Properties predicted by machine learning for known or invented materials (not simulated directly).

When AcO2S in #11 is calculated with ML-r²SCAN+rVV10, the hole mass is 1.7 m_e.
We ran ML-DFT (r2SCAN) on Ag2CoV2O6 in #12 and found that its mean electron mass is 3 m_e.
When a-As55Se28Te17 is calculated with ML-r²SCAN with HSE06's shift (remark: a learned potential made the glass; this method failed a lab check), the estimated Tauc gap is 1.0 eV.
We ran ML-DFT (r2SCAN) on BaSrTeO5 in #62 and found that its electronic permittivity is 3.5.